Estimates, from a fitted model

# ML-estimated volume per atom [Å³/atom]; ML-estimated thermal conductivity [W m⁻¹ K⁻¹]; ML-estimated incompressibility [GPa]; ML-estimated Debye temperature [K]
KTm(MoO4)2: 14.9 2.68 57 297
CaCuF6: 13.6 2.32 16.9 279
CaSi2Ga2: 21 7.3 66 395
SrH2C6SO4: 12.1 1.71 27.2 303
ZnInPS: 23 10.1 70 307
O6PS5Cl: 19.1 2.26 13.3 229
IrBiGe: 20 4.07 128 231
TlH4Br4N: 21 0.459 11.1 129
Co4H6S4O15: 10.6 2.56 47.1 416
Er2Hf3Si4: 18.9 15.0 125 357
K2Li2YbI7: 38 0.57 13.6 125
Nd5P2ClO10: 15.3 1.67 106 364
CsTlI3: 46 0.282 11.1 94.2
Nd0.99La0.01Ni2As2: 16.3 15.6 105 313
Cu3H9OV5: 7.7 12.1 120 533
ZnH10C4S2Br2: 13.3 1.65 10.5 206
CsGd0.2Sm0.8ZnTe3: 36 0.69 20.3 147
YbC6O6: 14.4 4.28 29.6 291
Fe4Ca3P6O24: 11.9 4.06 88 547
I4/mmm Sr2MnCs2(SeO)2: 26 1.07 37.0 180
Nd2AlAs3: 24 1.75 77 294
Y2FeInGe2C: 18.2 1.89 101 317
Si0.23S2Mo0.77: 18.4 10.9 62 336
GdZn3B3O9: 10.7 2.86 139 469